ML estimates (not first-principles results).

ML-r2SCAN gives a-Ge-Sn-Al-O (cation ratio Ge:Sn:Al = 69:20:11) (remark: a learned potential made the glass) a dielectric constant κ (static) of 7.9.
ML-r2SCAN predicts that amorphous La-doped WO<sub>3</sub> (20 cation % La) (remark: a learned potential made the glass) has a dielectric constant κ (static) of 11.4.